Estimates, from a fitted model

Columns: ML-estimated Young's modulus [gigapascals]; ML-estimated average atomic volume [Å³]; ML-estimated highest zone-center phonon frequency [cm-1]; ML-estimated modulus of rigidity [gigapascals]
GaFe$_3$C (#221) 250 10.83 694 100
Sr8Al4Cu3O5 80 22.0 405 33
Sr6GaAgAs6Ru3 90 24.0 266 36
Sb$_{2.4}$As$_{0.6}$S$_2$ 48 24.8 300 20
Ni$_{0.425}$Ge$_{1.275}$Sn 100 20.1 226 37
B0.53Gd0.47S 100 18.25 750 40
BaCu$_3$Ti$_4$O$_{12}$ 240 10.62 743 100
Nb4.72Ge3.28O0.02 260 16.55 337 100
Zr$_{0.08}$Nb$_{0.92}$C 470 11.24 644 200
Ni$_{0.81}$Cu$_{0.19}$ 200 11.04 291 76
Ti$_{0.81}$Hf$_{0.19}$N 450 10.04 630 190
Cr2FeC 310 9.82 561 120
Sc$_3$Nb$_6$Si$_8$ 260 16.27 455 110
Si$_2$P$_2$O 79 18.23 793 33
W0.52Co0.48 310 13.15 276 110
MnBe$_{12}$ (#204) 280 8.39 801 120